Surrogate-model predictions for real and hypothetical materials.

With ML-r²SCAN, we obtain for FeCoSi2(2-1-13) (R3, no. 146) a surface energy of 2.30 J/m^2.